Ba2Sr3Mg2 (Cmmm) by ML-DFT (r2SCAN) -> minimum plasma frequency 2.14 eV
Pd₂AgRh₆ (C2/m) by ML-DFT (r2SCAN) -> minimum plasma frequency 3.89 eV
Hf₃Zn₃Al₂ (P6̄2m) by ML-DFT (r2SCAN) -> minimum plasma frequency 2.41 eV
Y₄HfRu₅ (P4/mmm) by ML-DFT (r2SCAN) -> minimum plasma frequency 5.57 eV
La₂Cu₄TiAl₃ (P4̄m2) by ML-DFT (r2SCAN) -> minimum plasma frequency 1.99 eV
ordered Mg₀.₂Zn₀.₈Ca (P4/mmm) by ML-DFT (r2SCAN) -> minimum plasma frequency 5.25 eV
Mg3Ag2Zn4 (C2/m) by ML-DFT (r2SCAN) -> minimum plasma frequency 6.18 eV
Mg6Co (R-3) by ML-DFT (r2SCAN) -> minimum plasma frequency 3.84 eV